# Approximate values from a learned model for materials that may not exist (not first-principles results)

[ML-r2SCAN] GaHf3Zr3TaO16 in P1, No. 1: mean electron mass = 5 electron masses
[ML-r²SCAN+rVV10] Ag(H2)(TeH) in Pmc21, No. 26: mean electron mass = 0.4 electron masses
[ML-r²SCAN+rVV10] Se11H11ClPa2O in P21, No. 4: mean electron mass = 30 electron masses
[ML-r²SCAN+U] Mg7NiO8 in P4/mmm, No. 123: mean electron mass = 9 electron masses
[ML-r²SCAN, without spin-orbit coupling, over all directions] K2Sc10Co3Sb3S19 in P21, No. 4: mean electron mass = 2.2 electron masses
[ML-r2SCAN] Rb2LuSi4O10Cl in P21/m, No. 11: mean electron mass = 0.5 electron masses
[ML-r2SCAN] CuSO4 in I41md, No. 109: mean electron mass = 7 electron masses
[ML-r²SCAN+rVV10] RhAsSe in Pca21, No. 29: mean electron mass = 0.7 electron masses
[ML-r²SCAN+U+rVV10] K2MnF2Cl4 in I4/mmm, No. 139: mean electron mass = 2.2 electron masses
[ML-r2SCAN] K2CaCd2O4 in C2/m, No. 12: mean electron mass = 0.4 electron masses
[ML-HSE06 with spin-orbit coupling where it matters, over all directions] MnBe3Te3Se in R-3m, No. 166: mean electron mass = 0.7 electron masses
[ML-r²SCAN+rVV10] AlI2 in R3c, No. 161: mean electron mass = 1.0 electron masses
[ML-r²SCAN+rVV10] RbGd2Ag3Te5 in Pmn21, No. 31: mean electron mass = 1.4 electron masses
[ML-r²SCAN+rVV10] Cs4Rb2Sn6I3Cl15 in P-4m2, No. 115: mean electron mass = 0.3 electron masses
[ML-r2SCAN] H21C29Br6N7 in P21/c, No. 14: mean electron mass = 8 electron masses
[ML-r²SCAN+rVV10] CsH2SI in Pmma: mean electron mass = 0.4 electron masses
[ML-r²SCAN+rVV10] C10H8FNO4 in P-1: mean electron mass = 7 electron masses
[ML-r²SCAN+rVV10] InAsS4 in P-42c, No. 112: mean electron mass = 1.0 electron masses
[ML-r²SCAN+rVV10] C2H6FN3OS in P21/c, No. 14: mean electron mass = 5 electron masses
[ML-r2SCAN] La9Cr7W2Cl7O35 in C2/m, No. 12: mean electron mass = 8 electron masses
[ML-r²SCAN+U+rVV10] Rb3Na3CaBr8 in R-3m: mean electron mass = 0.4 electron masses
[ML-r²SCAN+rVV10] Tl2HfI4Cl2 in C2/m, No. 12: mean electron mass = 1.1 electron masses
[ML-r²SCAN+rVV10] K3LiBr4 in R-3c: mean electron mass = 0.4 electron masses
[ML-r²SCAN+rVV10] Ba8Ca4Te9Se3 in P-3m1: mean electron mass = 0.5 electron masses
[ML-r²SCAN+rVV10] RbAuUSe3 in Cmcm: mean electron mass = 4 electron masses
[ML-r2SCAN] orthorhombic Sm2TiO5: mean electron mass = 2.6 electron masses
[ML-r2SCAN] H2F3 in P-1, No. 2: mean electron mass = 3 electron masses
[ML-r2SCAN] Ge7OsO16 in P-4, No. 81: mean electron mass = 8 electron masses
[ML-r²SCAN+rVV10] Ca10H20N4O3 in P-1, No. 2: mean electron mass = 1.3 electron masses
[ML-r2SCAN] ZnBeGeSiN4 in I-4, No. 82: mean electron mass = 0.4 electron masses
[ML-HSE06 with spin-orbit coupling where it matters] Y4Sc6Cd5O20 in P1, No. 1: mean electron mass = 0.5 electron masses
[ML-HSE06+SOC] CdSiFP in Imm2, No. 44: mean electron mass = 0.3 electron masses